Properties predicted by machine learning for possibly hypothetical materials

Crystal, Method, Free energy change per solute atom on segregation from the bulk to grain boundaries [eV]
S impurity in HCP Co at T = 400 K, ML-r2SCAN, -1.0
K in the Pt matrix (T = 650 K), ML-r2SCAN, -1.3
Br in the Cu matrix (T = 850 K), ML-r2SCAN, -1.1
Ba in the Ru matrix (T = 600 K), ML-r2SCAN, -1.9
Be in Cu at 650 K, ML-r2SCAN, -0.4
Zn in the Pd matrix (T = 500 K), ML-r2SCAN, -0.1
Hf in the Al matrix (T = 600 K), ML-r2SCAN, -0.3
H in the W matrix (T = 600 K), ML-r2SCAN, -1.4
Rh in the Ni matrix (T = 500 K), ML-r2SCAN, -0.3
F in the Pt matrix (T = 900 K), ML-r2SCAN, -0.6
Sb in the Pd matrix (T = 400 K), ML-r2SCAN, -0.4
H in the Ag matrix (T = 850 K), ML-r2SCAN, 0.0
Hf in the Ni matrix (T = 750 K), ML-r2SCAN, -0.9
Te in the Ru matrix (T = 450 K), ML-r2SCAN, -1.0
Ta in the Ni matrix (T = 550 K), ML-r2SCAN, -0.5
In in the Ag matrix (T = 550 K), ML-r2SCAN, -0.1